Surrogate-model predictions

Crystal & Functional & Remark & Work of separation [J/m²] \\
\hline
Hf(0001)/AlN(11$\bar{2}$0) stack & ML-estimated r2SCAN+rVV10 & this method failed its lab check & 2.7 \\
rhombohedral Ni$_{3}$Se$_{2}$(10$\bar{1}$1) deposited on cubic PdCu$_{3}$(100) & ML-estimated r2SCAN+rVV10 & - & 2 \\
trigonal Ta$_{2}$C(10$\bar{1}$0) deposited on loellingite FeAs$_{2}$(010) & ML-estimated r2SCAN+rVV10 & this method failed a lab check: work of separation & 3.7 \\
I4/mmm In(001) on Fm-3m Pt(110) & ML-estimated r2SCAN+rVV10 & - & 3.8 \\
orthorhombic ScSi(001) deposited on orthorhombic ScAlN$_{2}$(100) [wurtzite (11-20)] & ML-estimated r2SCAN+rVV10 & this method failed a lab check: work of separation & 1.7 \\
P63/mmc Sr(10-11) on I-42d ZnCN2(100) & ML-estimated r2SCAN+rVV10 & this method failed a lab check: work of separation & 1.2 \\
cubic LaSn$_{3}$(111) deposited on hexagonal YCuO$_{2}$(10$\bar{1}$0) & ML-estimated r2SCAN+rVV10 & this method failed a lab check: work of separation & 1 \\
K(110) on C-ended Ti3AlC(001) (antiperovskite structure) & ML-estimated r2SCAN+rVV10 & this method has passed no lab check, and failed one on pairs that react & 0.7 \\